Estimates for ideal, clean interfaces

At the ML-predicted r²SCAN+rVV10 level, Al(111) (Fm-3m) deposited on YZn(111) (Pm-3m) shows an ideal work of separation (W_sep) of 2.28 J/m^2.
At the ML-predicted r²SCAN+rVV10 level, In(101) (I4/mmm) deposited on Ni3S2(21-31) (R32) shows an ideal work of separation (W_sep) of 1.04 J/m^2.
At the ML-predicted r²SCAN+rVV10 level, LaSeF(10-12) (P63/mmc) deposited on MgGeAs2(110) (I-42d) shows an ideal work of separation (W_sep) of 0.87 J/m^2.
At the ML-predicted r²SCAN+rVV10 level, YSe(100) (Fm-3m) deposited on LaPt2(100) (Fd-3m) shows an ideal work of separation (W_sep) of 2.01 J/m^2.
According to ML-predicted r²SCAN+rVV10, Sr(001) on B-ended TaB2(0001) (aluminium diboride structure) (remark: this method has passed no lab check, and failed one on pairs that react) has a separation work of 2.36 J/m^2.
At the ML-predicted r²SCAN+rVV10 level, Ir(100) (Fm-3m) deposited on Ir3Si(110) (I4/mcm) shows an ideal work of separation (W_sep) of 6.53 J/m^2.
At the ML-predicted r²SCAN+rVV10 level, P63/mmc NiSb(10-10) on P6/mmm HfB2(10-11) shows an ideal work of separation (W_sep) of 1.61 J/m^2.
At the ML-predicted r²SCAN+rVV10 level, HfIr3(111) (Pm-3m) deposited on PdSb2(100) (Pa-3) shows an ideal work of separation (W_sep) of 2.54 J/m^2.
According to ML-predicted r²SCAN+rVV10, Im-3m Fe(110) on P4/nmm LaCuOSe(101) (remark: this method failed a lab check: work of separation) has an ideal work of separation (W_sep) of 1.85 J/m^2.
According to ML-predicted r²SCAN+rVV10, LaSe(100) (Fm-3m) deposited on TaRuSb(110) (F-43m) (remark: this method failed a lab check: work of separation) has an ideal work of separation (W_sep) of 1.85 J/m^2.
At the ML-predicted r²SCAN+rVV10 level, the interface between Cu(111) and BN(110) (zinc blende type) (remark: this method failed its lab check) shows a separation work of 1.25 J/m^2.
According to ML-predicted r²SCAN+rVV10, Rh2P(111) (Fm-3m) deposited on Na3As(0001) (P63/mmc) (remark: this method failed a lab check: work of separation) has an ideal work of separation (W_sep) of 1.09 J/m^2.